Estimates for ideal, clean interfaces

La$_2$GeI$_2$ (0001) on BaI$_2$ (001)
functional: ML-r²SCAN+rVV10
interface separation energy: 0.16 J/m^2

CoAl (110)–V-terminated V$_2$AlC (0001) (211 MAX structure) interface
functional: ML-r²SCAN+rVV10
remark: this method has passed no lab check, and failed one on pairs that react
work of interfacial separation per unit area: 4.88 J/m^2

Os (0001) on MgF$_2$ (110)
functional: ML-r²SCAN+rVV10
remark: this method failed a lab check: work of separation
interface separation energy: 0.7 J/m^2

FeB (001) on CuSbS$_2$ (001)
functional: ML-r²SCAN+rVV10
remark: this method failed a lab check: work of separation
interface separation energy: 1.99 J/m^2

TiO (001) on WN (0001)
functional: ML-r²SCAN+rVV10
interface separation energy: 4.23 J/m^2

bcc W (100) on tetragonal YSi$_2$ (101)
functional: ML-r²SCAN+rVV10
interface separation energy: 4.51 J/m^2

SmRh (110) on Ca$_3$Ti$_2$O$_7$ (110)
functional: ML-r²SCAN+rVV10
remark: this method failed a lab check: work of separation
interface separation energy: 1.52 J/m^2

LaSn$_3$ (111) on Y$_2$BiO$_2$ (101)
functional: ML-r²SCAN+rVV10
interface separation energy: 0.92 J/m^2

Pb (111)–YAlO$_3$ (010) (orthorhombic perovskite structure) interface
functional: ML-r²SCAN+rVV10
remark: this method failed a lab check: a work of adhesion's change between two substrates
work of interfacial separation per unit area: 1.13 J/m^2

ScGe (111) on NbP (001)
functional: ML-r²SCAN+rVV10
interface separation energy: 3.33 J/m^2

Hf$_2$S (0001) on TeO$_3$ (10$\bar{1}$1)
functional: ML-r²SCAN+rVV10
remark: this method failed a lab check: work of separation
interface separation energy: 8.71 J/m^2

ScS (100) on B (10$\bar{1}$1)
functional: ML-r²SCAN+rVV10
remark: this method failed a lab check: work of separation
interface separation energy: 2.41 J/m^2

Cmc21 Cs2S3(110) on P4/nmm AgLaOS(001)
functional: ML-r²SCAN+rVV10
interface separation energy: 0.55 J/m^2

La (111)–O-terminated PdCoO$_2$ (0001) (delafossite structure) interface
functional: ML-r²SCAN+rVV10
remark: this method has passed no lab check, and failed one on pairs that react
work of interfacial separation per unit area: 5.15 J/m^2

SrPd$_2$ (111) on AgYTe$_2$ (100)
functional: ML-r²SCAN+rVV10
remark: this method failed a lab check: work of separation
interface separation energy: 1.32 J/m^2

Y (0001)–Sr-terminated SrZrO$_3$ (010) (orthorhombic perovskite structure) interface
functional: ML-r²SCAN+rVV10
remark: this method failed a lab check: a work of adhesion's change between two substrates
work of interfacial separation per unit area: 1.48 J/m^2

ZnSnP$_2$ (110) on KMgH$_3$ (110)
functional: ML-r²SCAN+rVV10
interface separation energy: 1.09 J/m^2

PtSi (101) on Mo$_2$B (101)
functional: ML-r²SCAN+rVV10
interface separation energy: 3.72 J/m^2

R-3m PdCoO2(01-12) on Im-3m Na(100)
functional: ML-r²SCAN+rVV10
interface separation energy: 1.39 J/m^2

P42/mnm RuO2(100) on Pnma ThSe2(101)
functional: ML-r²SCAN+rVV10
remark: this method failed a lab check: work of separation
interface separation energy: 1.69 J/m^2

ScB$_2$ (11$\bar{2}$0) on Ca$_4$Bi$_2$O (001)
functional: ML-r²SCAN+rVV10
remark: this method failed a lab check: work of separation
interface separation energy: 1.21 J/m^2

R-3m Y2C(0001) on Fm-3m Rb2TeCl6(111)
functional: ML-r²SCAN+rVV10
remark: this method failed a lab check: work of separation
interface separation energy: 2.75 J/m^2

PaIr$_3$ (111) on SrTl (111)
functional: ML-r²SCAN+rVV10
interface separation energy: 2.98 J/m^2

CoPt (001) on Co$_2$Al$_9$ (001)
functional: ML-r²SCAN+rVV10
interface separation energy: 4.62 J/m^2